Se48Ge23Te22Si7 glass was studied in an ML model of a learned potential, where its density equals 4.26 g/cm³. Within an ML model of a learned potential, amorphous As16Se84 is found to have a density of 4.14 g/cm³. Within an ML model of a learned potential, amorphous Ge43Ta12Se26Te19 is found to have a density of 5.20 g/cm³. Within an ML model of a learned potential, MgO-Al2O3-SiO2-TiO2 glass (molar ratio 67.4:16.3:9.3:7) is found to have a density of 2.94 g/cm³. Within an ML model of a learned potential, Se70Sb23S4As3 glass is found to have a density of 4.81 g/cm³. Within an ML model of a learned potential, amorphous Si54Mg24Sc17Ti5 oxide is found to have a density of 2.68 g/cm³. amorphous Si87Sc13 oxynitride with 9% N was studied in an ML model of a learned potential, where its density equals 2.43 g/cm³. Within an ML model of a learned potential, Se60Si34Ga6 glass is found to have a density of 3.27 g/cm³.